compound; symmetry; method; spin polarization of the current [%]
RhAg2Ni6Mg3Ca17; #164; ML-r2SCAN+rVV10; 0